Estimated by a model fitted to DFT

formula, theory, remark, work of separation [J/m²]
SrGeTeO6(11-20) covered by CaO2(001), estimated r2SCAN+rVV10, -, 0.73
CuZn(110)/Ta-terminated Ta2N(0001) (ε-Fe2N type) stack, estimated r2SCAN+rVV10, "this method has passed no lab check, and failed one on pairs that react", 4.18
Pt(001)/LiTaO3(11−20) (lithium niobate type) stack, estimated r2SCAN+rVV10, this method failed a lab check: a work of adhesion's change between two substrates, 1.22
K2Pt(110) covered by Pd(110), estimated r2SCAN+rVV10, this method failed a lab check: work of separation, 1.77
InF3(10-14) covered by PtSn2(110), estimated r2SCAN+rVV10, this method failed a lab check: work of separation, 0.74
YPd3(100) covered by Ag2F(01-11), estimated r2SCAN+rVV10, -, 2.64
P-421c Pd4S(100) on Pbcn Rh2O3(010), estimated r2SCAN+rVV10, this method failed a lab check: work of separation, 2.38
HfN(100) covered by Ni2In3(10-10), estimated r2SCAN+rVV10, -, 2.18
Cs2HgO2(101) covered by MoN(10-10), estimated r2SCAN+rVV10, this method failed a lab check: work of separation, 0.42
BaBr2(001) covered by Y6WO12(11-20), estimated r2SCAN+rVV10, -, 0.77
V5Si3(110) covered by ThIr5(10-10), estimated r2SCAN+rVV10, -, 5.22
I4/mmm Pt2Si(101) on P63/mmc Ti2GaC(0001), estimated r2SCAN+rVV10, -, 4.43
I-42d ZnGeAs2(110) on Pnma CaZrO3(001), estimated r2SCAN+rVV10, -, 1.08
Pt(001)/Sn-terminated Ti2SnC(0001) (211 MAX type) stack, estimated r2SCAN+rVV10, "this method has passed no lab check, and failed one on pairs that react", 4.01
BaMg2P2(0001) covered by MgF2(110), estimated r2SCAN+rVV10, -, 0.68
LiCoO2(10-14) covered by SrNbO3(010), estimated r2SCAN+rVV10, this method failed a lab check: work of separation, 2.56
Sn(100)/IrO2(100) (rutile type) stack, estimated r2SCAN+rVV10, "this method has passed no lab check, and failed one on pairs that react", 2.29
TiAl(110) covered by Pd7Se4(100), estimated r2SCAN+rVV10, -, 3.29
V2O5(001) covered by Pt2Te3(0001), estimated r2SCAN+rVV10, this method failed a lab check: work of separation, 0.35